Machine-learning estimates, not calculations

At the ML-r²SCAN+rVV10 level, defect chalcopyrite ZnAl2Te4 (100) covered by cubic TbHg (100) (remark: this method failed a lab check: work of separation) shows a work of separation of 1.7 J/m^2.

At the ML-r²SCAN+rVV10 level, monoclinic Ca3V2O8 (201) covered by rhombohedral PdCoO2 (0001) (remark: this method failed a lab check: work of separation) shows a work of separation of 1.7 J/m^2.